Learned estimates of DFT results for real and hypothetical materials (not first-principles results)

Calculations on Sc3Zn4Sn2 in C2/m, monoclinic with ML-r²SCAN+rVV10 yield a B0 of 84 GPa.
Calculations on La5FeAu2 in Pbam, orthorhombic with ML-DFT (r2SCAN) yield a B0 of 44.5 GPa.
Calculations on MgCF4 in Pnma, orthorhombic with ML-r²SCAN+rVV10 yield a B0 of 40.9 GPa.
With ML-r²SCAN+rVV10, we obtain for K3As3WSe6S4 in P3m1 a B0 of 19.4 GPa.